Surrogate-model predictions

crystal & functional & remark & work of separation [J/m²] \\
\hline
hexagonal Nb5N6(10-10)/ZrSi2-type HfGe2(010) stack & ML-estimated r2SCAN+rVV10 & - & 3.81 \\
orthorhombic BaPbO3(121)/zinc-blende AlSb(110) stack & ML-estimated r2SCAN+rVV10 & - & 2.74 \\
Im-3m Mo(111) on P63/mmc Nb2GaC(0001) & ML-estimated r2SCAN+rVV10 & - & 4.42 \\
Fd-3m MgCu2(111) on P-3m1 SrMg2Sb2(0001) & ML-estimated r2SCAN+rVV10 & this method failed a lab check: work of separation & 2.05 \\
Cmcm ZrGe2(010) on R-3m Ti8C5(01-12) & ML-estimated r2SCAN+rVV10 & - & 2.88 \\
pyrite-type PdAs2(110)/hexagonal ScB2(10-11) stack & ML-estimated r2SCAN+rVV10 & - & 2.29 \\
hexagonal Cr2AlC(0001)/rhombohedral BaTiF6(11-20) stack & ML-estimated r2SCAN+rVV10 & this method failed a lab check: work of separation & 0.75 \\
Ru(0001)/M′-fergusonite-type YTaO4(−111) & ML-estimated r2SCAN+rVV10 & this method failed a lab check: a work of adhesion's change between two substrates & 1.24 \\
cubic YbHg(110)/cubic ZrB12(110) stack & ML-estimated r2SCAN+rVV10 & - & 2.91 \\
bcc Li(110)/cubic HfB12(111) stack & ML-estimated r2SCAN+rVV10 & - & 3.57 \\
rock-salt HoN(100)/cubic ScN(100) stack & ML-estimated r2SCAN+rVV10 & - & 1.09 \\
cubic BeSe(110)/columbite MgNb2O6(100) stack & ML-estimated r2SCAN+rVV10 & - & 0.78 \\
AgMg(110)/MgB-ended aluminium diboride-type MgB2(10−14) & ML-estimated r2SCAN+rVV10 & this method has passed no lab check, and failed one on pairs that react & 1.94 \\
C49 ZrSi2(010)/monoclinic TaSb2(10-1) stack & ML-estimated r2SCAN+rVV10 & - & 2.06 \\
P6322 Ni3N(11-21) on Fm-3m TaN(100) & ML-estimated r2SCAN+rVV10 & - & 3.3 \\
R32 Ni3S2(10-11) on Fm-3m Li3Sb(100) & ML-estimated r2SCAN+rVV10 & this method failed a lab check: work of separation & 1.11 \\
fluorite-type PtIn2(111)/chalcopyrite MgGeP2(110) stack & ML-estimated r2SCAN+rVV10 & this method failed a lab check: work of separation & 1.13 \\
bcc W(110)/cubic FeCo(110) stack & ML-estimated r2SCAN+rVV10 & - & 5.42 \\
tetragonal CuAlSe2(101)/tetragonal CuGaS2(101) stack & ML-estimated r2SCAN+rVV10 & - & 1.7 \\
Fm-3m Rh(111) on Im-3m Ta(100) & ML-estimated r2SCAN+rVV10 & - & 5.63 \\
trigonal PtSe2(0001)/tetragonal TmOI(001) stack & ML-estimated r2SCAN+rVV10 & this method failed a lab check: work of separation & 0.25 \\
P21/m Nb2Se3(10-1) on Fm-3m Rb2SnCl6(110) & ML-estimated r2SCAN+rVV10 & this method failed a lab check: work of separation & 0.44 \\
Tl(0001)/Si-ended W5Si3-type W5Si3(110) & ML-estimated r2SCAN+rVV10 & this method has passed no lab check, and failed one on pairs that react & 1.17 \\
orthorhombic ZrSi(001)/cubic Si(111) stack & ML-estimated r2SCAN+rVV10 & this method failed a lab check: work of separation & 2.49 \\